Estimates, from a fitted model

For each compound: ML-estimated polycrystalline Poisson's ratio; ML-estimated Young's modulus [GPa]
Sc0.08Mg0.92 = 0.24 58
PdBe2 = 0.29 191
Ti4CdNi = 0.31 142
aluminium monosulfide = 0.25 53
Be5Rh = 0.20 272
Ba3Ir2SeO10 = 0.32 92
Sn2SiW5 = 0.31 245
Ce9Hf2NNb8 = 0.32 72
FeGe3 = 0.23 159
Ti2SiTe = 0.25 154
La6SeO12 = 0.31 144
Sc3Ga5O12 = 0.29 243
CI3 (P63/mcm) = 0.27 13.7
Mn2Al0.85Ga0.15N = 0.25 212
MgSn2 = 0.34 43.7
ZnHfNi2Sb2 = 0.28 134
Sc3SiN2 = 0.20 281
Ru0.8Rh0.2 (Im-3m) = 0.26 435
Ti3AlBaN = 0.26 128
TlSRhF4 = 0.29 38.6
Hf2Nb2Ag3N = 0.32 174
Zr6Re4H7N3 = 0.28 251
Ni3CaB2 (C2/m) = 0.27 213
F2 = 0.27 8.9
WAu2 = 0.35 192
F8Rb5Tl = 0.31 29.3
TaC0.9344B0.0596 = 0.22 508
arsenic(V) chloride = 0.28 11.5
SrZn0.04Ga0.96Ge = 0.20 80
Ag2Te0.05Se0.95 = 0.40 34.7
CaTiSn = 0.24 83
SiC1.017Ni0.0057B0.0133 = 0.17 411